Estimates, from a fitted model

# ML-estimated C44 [GPa]
CuI0.06P1.94O4 = 18.0
CrCa2CsF8 = 25.5
CsLa2H2Br5 = 8.1
AgBaF3 = 13.2
Mn0.6Fe0.4 = 118
Ce3Sb4 = 33.4
ScI3 (R-3) = 7.9
LuB2Pd2C (I4/mmm) = 48.5
PbMg0.03Nb0.97Se3 (Pm-3m, cubic) = 19.2
Cr2TiCeGe2 = 59
Cu0.972Ag0.028 = 74
ErNbO4 = 55
Cu2.9292Ni0.02Al0.9088Be0.142 = 82
BaCsF3 = 13.8
CoTmSiB = 98
Mo0.97Fe0.03 (Im-3m, cubic) = 110
Sc0.7V0.3 = 33.0
Sm3PtGa5S14 = 28.8
Fe0.9977K0.0023 = 115
Hf0.93Y0.07O1.909 = 83
Nb0.8Mo0.2 = 30.0
KCsCl2 = 5.3
In3Sb7 = 22.0
KTlMnCl4 = 7.6